Approximate values from a learned model for known or invented materials (not calculations):

ML-r2SCAN with hybrid band edges run on amorphous Zn2Y2O5 on monolayer WSe2 (remark: a learned potential made the glass; this method failed a lab check) finished: electron barrier = 1.4 eV
ML-r2SCAN with hybrid band edges run on Sn0.8Sr0.2O1.8–InAs interface (remark: a learned potential made the glass; this method failed a lab check) finished: electron barrier = 0.6 eV
ML-r2SCAN with hybrid band edges run on Sc0.9Er0.1O1.55–SiGe3 interface (remark: a learned potential made the glass; this method failed a lab check; 4f levels left out) finished: electron barrier = 2.3 eV
ML-r2SCAN with hybrid band edges run on La0.8Ga0.2O1.5–4H-SiC interface (remark: a learned potential made the glass; this method failed a lab check) finished: electron barrier = 0.2 eV
ML-r2SCAN with hybrid band edges run on Ti0.7Y0.3O1.59N0.18–GaN interface (remark: a learned potential made the glass; this method failed a lab check) finished: electron barrier = 0.6 eV
ML-r2SCAN with hybrid band edges run on Hf0.6Y0.4Se1.8–GaN interface (remark: a learned potential made the glass; this method failed a lab check) finished: electron barrier = 1.0 eV
ML-r2SCAN with hybrid band edges run on amorphous N0.7Nb0.3O1.8 on 4H-SiC (remark: a learned potential made the glass; this method failed a lab check) finished: electron barrier = 0.5 eV
ML-r2SCAN with hybrid band edges run on Si0.8Ga0.2O1.38N0.35–GaN interface (remark: a learned potential made the glass; this method failed a lab check) finished: electron barrier = 2.9 eV
ML-r2SCAN with hybrid band edges run on Lu0.8B0.2O1.5–4H-SiC interface (remark: a learned potential made the glass; this method failed a lab check) finished: electron barrier = 0.5 eV
ML-r2SCAN with hybrid band edges run on amorphous Si0.6Zn0.4O1.6 on GaAs (remark: a learned potential made the glass; this method failed a lab check) finished: electron barrier = 2.0 eV
ML-r2SCAN with hybrid band edges run on Si0.8Sc0.2O1.9–MoTe2 monolayer interface (remark: a learned potential made the glass; this method failed a lab check) finished: electron barrier = 2.3 eV
ML-r2SCAN with hybrid band edges run on Hf0.7Sc0.3O2–4H-SiC interface (remark: a learned potential made the glass; this method failed a lab check) finished: electron barrier = 0.8 eV
ML-r2SCAN with hybrid band edges run on PAlO4–InGaAs2 interface (remark: a learned potential made the glass; this method failed a lab check) finished: electron barrier = 4.6 eV
ML-r2SCAN with hybrid band edges run on Zr0.7Sc0.3O1.13N0.48–GaN interface (remark: a learned potential made the glass; this method failed a lab check) finished: electron barrier = 0.8 eV
ML-r2SCAN with hybrid band edges run on Hf0.8Sc0.2O1.9–MoS2 monolayer interface (remark: a learned potential made the glass; this method failed a lab check) finished: electron barrier = 2.4 eV
ML-r2SCAN with hybrid band edges run on amorphous La0.7Si0.3O1.65 on GaN (remark: a learned potential made the glass; this method failed a lab check) finished: electron barrier = 2.3 eV